ML-r2SCAN gives Mn2V3CoIr3Pt3 in P-4m2 a vl of 5.12 km s⁻¹.